formula; space group; functional; remark; result
Cu(111) coating on CeO2(111); -; ML-r2SCAN+rVV10; this method failed a lab check; separation work 1.3 J/m^2
YCsTe2; P63/mmc, no. 194; ML-r2SCAN+rVV10; -; formation enthalpy -1.7 eV per atom